Learned estimates of DFT results (not simulated directly):

When the (012) surface of As1 O1 Sc3 [Pnma, #62] is calculated with an ML model of the study of adsorption in HSE06+D4 (starting from r2SCAN+rVV10's structures), the ΔE_ads of H (HSE06-D4) is -1.46 eV.